ML estimates for real and hypothetical materials (not first-principles results).

Task: estimate the ML-r2SCAN+D4 result for the Bi4Se3Te3(0001) surface (R3m).
Answer: γ_surf 0.12 J/m^2

Task: estimate the ML-r2SCAN+rVV10 result for a-Si19Al16.1Ca1.5O63.5 (remark: a learned potential made the glass).
Answer: modulus of elasticity in tension 86 GPa